Please note that all values here are machine-learned estimates of the indicated method's results, not actual calculations or measurements. Some random noise has been added.

If you need the interface segregation energy (referenced to the dopant inside the semiconductor, negative if the best interface site attracts it) for an interstitial vanadium atom sitting between the Cr3Ga film and the Si(111) surface (remark: an idealized interface), ML-estimated r2SCAN gives about -2.3 eV.
For the segregation energy of the Zr interstitial at an interface site in the Er5Si3 (Mn5Si3 type)/Si(111) stack (remark: an idealized interface), ML-estimated r2SCAN yields -3.08 eV.
Turning to an overlayer of La(111) on anti-rutile-type Ti2N(101) with Cl at an areal density of 13.2 nm^-2 at the buried interface (remark: this method has passed no lab check, and failed one on pairs that react), the ML-estimated r2SCAN+rVV10 relaxed separation work amounts to 0.95 J/m2.
Modelling a film of Pd(001) on PdCoO2(01-12) (delafossite structure) with 4.4e14 atoms/cm² of O at the interface (remark: this method has passed no lab check, and failed one on pairs that react) with ML-estimated r2SCAN+rVV10, one finds that the relaxed work of separation (cost per unit area of detaching the film, with the impurity on the more favourable face) is 2.06 J/m².
Property: dopant segregation energy (positive if the dopant prefers the semiconductor interior to every interface site); system: one Cl atom in an interstitial position at the junction of Mo and Si(110) (remark: an idealized interface); ML-estimated r2SCAN value: about -2.0 eV.
Estimated binding energy (cost of moving the two defects far apart, all species neutral) for the nearest-neighbour configuration of one vanadium atom in place of a host Ge atom and Ba substituting for Ge in SiGe (ML-estimated HSE06): 1.57 eV.
Turning to one P atom in place of a host Ge atom sitting between the PdCu (relaxed from COD 9008813) film and the Ge(001) surface (remark: an idealized interface), the ML-estimated r2SCAN energy of segregation (dopant at the optimal interface site minus dopant in the semiconductor) amounts to -1.3 eV.
The ML-estimated HSE06 result for the neutral-state binding energy of the nearest-neighbour pair of Mg on the Si sublattice and a substitutional O atom in Si (Fd-3m) is about 2.9 eV.
Modelling one Zr atom in an interstitial position held at the Mg3V cluster in Si (remark: all defects neutral) with ML-estimated HSE06, one finds that the stepwise interstitial binding energy is about 1.9 eV.
Based on ML-estimated HSE06, the attachment energy (one extra neutral interstitial joining a neutral cluster, positive if bound) for a single vanadium interstitial added to a vacant site bordered by three C in substitutional positions in germanium is estimated at 4.49 eV.
Using ML-estimated HSE06, we find that the pair stabilization energy (energy saved by combining two neutral defects into a neutral complex) for Si (Fd-3m) with Be on a host lattice site sitting right next to a substitutional As atom is 1.9 eV.
For Mo(110)/Si-ended FeSi-type CoSi(111) with 1.1e15 atoms/cm² of O between film and substrate (remark: this method has passed no lab check, and failed one on pairs that react), ML-estimated r2SCAN+rVV10 gives the impurity-modified work of separation as about 1.65 J/m².
